Estimates from a network trained on simulations for materials that may not exist.

P-6m2 WN(10-10)/Cmcm Ta3N5(001) stack by ML-r²SCAN+rVV10 with HSE06 band edges (remark: this method failed a lab check) => n-type Schottky barrier height 0.57 eV
GdV16O44 [P1, no. 1] by ML-r²SCAN+U => predicted E_gap 0.40 eV